Surrogate-model predictions

film of Cs(110) [Im$\bar{3}$m] on Sr$_2$NI(11$\bar{2}$0) [R$\bar{3}$m] by ML-r2SCAN+rVV10 (remark: this method failed a lab check: work of separation) → work of separation W$_{sep}$ 0.32 J/m2
Fm-3m HfC(100) on Fddd TiSi2(111) by ML-r2SCAN+rVV10 → work of separation W$_{sep}$ 2.4 J/m2
film of Nb$_2$AlC(10$\bar{1}$0) [P6$_3$/mmc] on AgAlTe$_2$(101) [I$\bar{4}$2d] by ML-r2SCAN+rVV10 (remark: this method failed a lab check: work of separation) → work of separation W$_{sep}$ 1.03 J/m2
film of Pd$_4$Se(001) [P$\bar{4}$2$_1$c] on HfSi(210) [Pnma] by ML-r2SCAN+rVV10 → work of separation W$_{sep}$ 4.08 J/m2
film of In$_4$Se$_3$(010) [Pnnm] on AlAs(100) [F$\bar{4}$3m] by ML-r2SCAN+rVV10 → work of separation W$_{sep}$ 0.68 J/m2
P-3m1 Ni2In3(10-10) on P-62m Pt2Ge(10-11) by ML-r2SCAN+rVV10 → work of separation W$_{sep}$ 2.76 J/m2
film of HgCdO$_2$(100) [C2/m] on HfO$_2$(10$\bar{1}$) [P2$_1$/c] by ML-r2SCAN+rVV10 → work of separation W$_{sep}$ 1.46 J/m2
Fm-3m Pt(111) on Fm-3m CoSi2(110) by ML-r2SCAN+rVV10 → work of separation W$_{sep}$ 4.56 J/m2
CuZn(110)–TaN(11$\bar{2}$0) (ε-TaN type) interface by ML-r2SCAN+rVV10 (remark: this method has passed no lab check, and failed one on pairs that react) → work of separation W$_{sep}$ 1.86 J/m2
P-6m2 NbN(10-12) on P6/mmm YCu5(10-10) by ML-r2SCAN+rVV10 → work of separation W$_{sep}$ 3.5 J/m2
film of ZrO$_2$(100) [P4$_2$/nmc] on SrZn$_2$P$_2$(0001) [P$\bar{3}$m1] by ML-r2SCAN+rVV10 → work of separation W$_{sep}$ 1.24 J/m2
P63/mmc NiSb(0001) on Pnma Ni2Si(101) by ML-r2SCAN+rVV10 → work of separation W$_{sep}$ 3.65 J/m2
film of IrGe(011) [Pnma] on Ag$_2$ZnSiO$_4$(010) [Pc] by ML-r2SCAN+rVV10 (remark: this method failed a lab check: work of separation) → work of separation W$_{sep}$ 1.97 J/m2
film of Pd$_3$B(001) [Pnma] on NbGa$_3$(112) [I4/mmm] by ML-r2SCAN+rVV10 → work of separation W$_{sep}$ 3.01 J/m2
film of SrGd$_2$O$_4$(001) [Pnma] on Lu$_2$Sn$_2$O$_7$(110) [Fd$\bar{3}$m] by ML-r2SCAN+rVV10 → work of separation W$_{sep}$ 1.64 J/m2
film of Ni$_3$Sn$_4$(100) [C2/m] on Ag$_3$Sn(100) [Pmmn] by ML-r2SCAN+rVV10 → work of separation W$_{sep}$ 2.1 J/m2
film of Pd$_2$Si(11$\bar{2}$1) [P$\bar{6}$2m] on SrGa$_4$O$_7$(100) [C2/c] by ML-r2SCAN+rVV10 (remark: this method failed a lab check: work of separation) → work of separation W$_{sep}$ 1.88 J/m2
film of KF(100) [Fm$\bar{3}$m] on MgTiO$_3$(01$\bar{1}$2) [R$\bar{3}$] by ML-r2SCAN+rVV10 → work of separation W$_{sep}$ 1.18 J/m2
P-31m Ta2N(0001) on P42/nmc ZrO2(100) by ML-r2SCAN+rVV10 (remark: this method failed a lab check: work of separation) → work of separation W$_{sep}$ 2.65 J/m2
Rh(001)–fluorite-type ThO$_2$(110) interface by ML-r2SCAN+rVV10 (remark: this method failed a lab check: a work of adhesion's change between two substrates) → work of separation W$_{sep}$ 1.62 J/m2
Mg(0001) on ZrO2(110) (polar orthorhombic hafnia structure) by ML-r2SCAN+rVV10 (remark: this method failed a lab check: a work of adhesion's change between two substrates) → work of separation W$_{sep}$ 1.12 J/m2
film of SmRh(111) [Pm$\bar{3}$m] on Pd$_2$Si(0001) [P$\bar{6}$2m] by ML-r2SCAN+rVV10 → work of separation W$_{sep}$ 3.13 J/m2
film of LuMg(111) [Pm$\bar{3}$m] on Pa(101) [I4/mmm] by ML-r2SCAN+rVV10 → work of separation W$_{sep}$ 3.17 J/m2
film of Cu$_2$SnS$_3$(010) [Cc] on SrN$_2$O$_6$(110) [Pa$\bar{3}$] by ML-r2SCAN+rVV10 → work of separation W$_{sep}$ 0.43 J/m2